These calculated values have been blurred a little, so none is exact

Q: What does approximate HSE06 give for a B atom occupying a C site next to a Cl atom occupying a C site in 4H-SiC (P63mc)?
A: The association energy for B_C(-1) + Cl_C(+1) → B_C–Cl_C(0) is -0.04 eV.

Q: What does approximate HSE06 give for Al on the Si site next to a Si interstitial in silicon (remark: Al_Si–Si_i(+1) has rearranged away from the named sites)?
A: The Fermi-level-dependent binding energy at the conduction band's bottom is 0.83 eV.

Task: estimate the approximate HSE06 result for Si on Hf's site next to a vacancy of Hf in polar orthorhombic HfO2 (remark: the host may rearrange around Si_Hf–v_Hf(0); v_Hf(0) can rearrange into a lower defect; the host may rearrange around v_Hf(0); v_Hf can rearrange into a lower defect).
Answer: binding energy of the neutral pair 1.17 eV

Task: estimate the approximate HSE06 result for Ti substituting for Zr paired with a vacant O site in monoclinic ZrO2.
Answer: binding energy (positive if they attract) (Ti_Zr(+1) + v_O(+2) → Ti_Zr–v_O(+3)) 0.73 eV

Q: What does approximate HSE06 give for a Si atom occupying an Al site paired with an Al vacancy in α-Al2O3 (remark: Si_Al–v_Al(+2) can rearrange into a lower defect; the host may rearrange around Si_Al–v_Al(+2); Si_Al–v_Al can rearrange into a lower defect; the host may rearrange around v_Al(+1); v_Al can rearrange into a lower defect)?
A: The energy lowering upon pairing, Si_Al(+1) + v_Al(+1) → Si_Al–v_Al(+2) is 0.29 eV.